## amorphous Si12Ge7S49Se32
ML-r2SCAN+D3 results
remark: a learned potential made the glass
estimated E_g excluding tail states: 2.18 eV

## Al2O3–crystalline NbAl interface, with 4.5 O/nm² at the interface
ML-r²SCAN results
remark: a learned potential made the glass; this method failed a lab check
metal gate effective work function: 4.12 eV

## BiCaO2I in #63
ML-HSE06 results
estimated band gap: 3.90 eV

## Co2ZrFr2TeBr8 in #4, neutral Br-site vacancy, Br-rich
ML-r2SCAN+rVV10 results
ΔE_f: 2.77 eV